ML-HSE06 hybrid DFT gives Cu on the Nd site in NdCuTe₂ (space group P2₁/c) (remark: further charges may be stable; 4f levels left out) an E(0/1-) - E_VBM of 0.0 eV.

ML-r2SCAN meta-GGA predicts that InAsPbO₅F₂ (space group Pnma) (remark: without LO-TO splitting) has a highest-frequency Γ mode without LO–TO splitting of 894 1/cm.

ML-r²SCANh gives Cs₃Cr₂O₈H (space group C2/c) a low-frequency dielectric constant of 7.

ML-r2SCAN meta-GGA predicts that the thorium–magnesium anti-site defect pair in Th₆Mg₂₃ (space group Fm3̄m) (charge: 0) has a formation energy of a close antisite pair of 1.1 eV.

ML-r2SCAN meta-GGA gives the (103) surface of SrRh2Be2N (space group I4/mmm) a work function of 3.5 eV.

ML-r2SCAN meta-GGA gives amorphous SiO₂/HfO₂ with a mixed-oxide dipole layer (50% Al, 50% Bi) (remark: a learned potential made the glass; this method failed a lab check; the HfO2 is largely crystalline) a ΔV_th of -0.35 V.

ML-r2SCAN meta-GGA predicts that Ba₂MgO₂F₂ (space group I4/mmm) has a m_e* of 0.6 m_e.

ML-r²SCAN+rVV10 with HSE06 band edges gives cubic Ar(100)/cubic CaO(100) a valence band offset (film relative to the substrate) of -6.0 eV.

ML-HSE06 with spin–orbit coupling predicts that Al₀.₁₂₅Ga₀.₈₇₅As₀.₈₇₅Sb₀.₁₂₅/In₀.₂₅Al₀.₇₅As₀.₂₅P₀.₇₅, coherently strained to (001)-oriented Si₀.₇₅Ge₀.₂₅ (remark: this method failed a lab check) has a valence band offset (first layer relative to the second layer) of 0.9 eV.

ML-r2SCAN meta-GGA predicts that Sn₅BTe₄ (space group Cmmm) has a modulus of elasticity in shear of 21 GPa.

ML-r2SCAN meta-GGA gives the (001) facet of SrIr₂SnSb (space group P4/nmm) a surface energy γ of 1.0 J/m^2.

ML-r2SCAN meta-GGA gives LaSc₄Bi₆Pd₄ (space group Cmmm) a bulk modulus of 78 GPa.